Machine-learning estimates for real and hypothetical materials (not simulated directly).

- Rh5RuSc4 (R3m): ML-r²SCAN hydrostatic bulk modulus 167 GPa
- PbSr3F8 (I4/mmm): ML-r2SCAN+rVV10 hole effective mass along the c axis 3.6 m₀
- RuTiMgO6 (P42nm), T/K = 300: ML-r2SCAN+U four-phonon percentage of the total scattering rate of heat-carrying phonons 9.9
- Li2SeBi (F-43m): ML-r²SCAN interband contribution to ε2 at 0.75 eV 2.83